Estimates, from a fitted model

For each compound: ML-estimated bulk modulus K [GPa]; ML-estimated melting point [K]; ML-estimated characteristic Debye temperature [K]; ML-estimated thermal conductivity [W/(m K)]; ML-estimated heat of formation [eV per atom]
TaPt<sub>0.01</sub>S<sub>0.99</sub> 169 2200 330 12 -1.0
Yb<sub>8</sub>Al<sub>3</sub> 30.3 1000 160 2.2 -0.26